Rough figures, taken from calculations and perturbed at random

1. 2H-aluminum nitride, Hᵢ-Mg_Al complex: approximate HSE binding energy (positive if they attract) (Fermi level at the valence band's top) 1.03 eV
2. monoclinic hafnium oxide, W_Hf-S_O complex: approximate HSE (remark: a level of S_O–W_Hf may be missing) binding energy (positive if they attract) (S_O(0) + W_Hf(-1) → S_O–W_Hf(-1)) 1.13 eV
3. wurtzite gallium nitride [P6₃mc, no. 186], P_N-Ge_Ga complex: approximate HSE binding energy (positive if they attract) (Fermi level at the valence band's top) -0.08 eV
4. wurtzite beryllium oxide [P6₃mc, no. 186], V_O-V_O complex: approximate HSE binding energy (positive if they attract) (v_O(+1) + v_O(+1) → v_O–v_O(+2)) 0.35 eV
5. CuAu-I ordered InGaAs₂ [P4̄m2, no. 115], Te_As-Te_As complex, ordered alloy: approximate HSE binding energy (positive if they attract) (Fermi level at mid-gap) -0.44 eV
6. alpha-alumina, Cuᵢ-Zn_Al complex: approximate HSE (remark: Zn_Al–Cu_i can rearrange into a lower defect) binding energy (positive if they attract) (Zn_Al(-1) + Cu_i(+1) → Zn_Al–Cu_i(0)) 0.59 eV
7. cubic gallium arsenide, V_Ga-Mg_Ga complex: approximate HSE (remark: Mg_Ga–v_Ga(0) can rearrange into a lower defect; the host may rearrange around Mg_Ga–v_Ga(0); Mg_Ga–v_Ga can rearrange into a lower defect; v_Ga can rearrange into a lower defect) binding energy (positive if they attract) (between neutral defects) 0.87 eV
8. cubic Y2O3 [Ia-3], Ge on Y's site next to interstitial O: approximate HSE binding energy (positive if they attract) (Ge_Y(-1) + O_i(-2) → Ge_Y–O_i(-3)) -0.15 eV
9. monoclinic gallium oxide, S_O-N_O complex: approximate HSE binding energy (positive if they attract) (N_O(+1) + S_O(+2) → N_O–S_O(+3)) 1.43 eV
10. rutile tin dioxide [P4₂/mnm, no. 136], In_Sn-Ga_Sn complex: approximate HSE (remark: the host may rearrange around Ga_Sn–In_Sn(0)) binding energy (positive if they attract) (Fermi level at the valence band's top) 0.24 eV
11. cubic boron arsenide [F4̄3m, no. 216], V_B-Be_B complex: approximate HSE binding energy (positive if they attract) (Be_B(-1) + v_B(-2) → Be_B–v_B(-3)) -0.44 eV
12. diamond cubic silicon, Te_Si-As_Si complex: approximate HSE binding energy (positive if they attract) (As_Si(+1) + Te_Si(0) → As_Si–Te_Si(+1)) 0.64 eV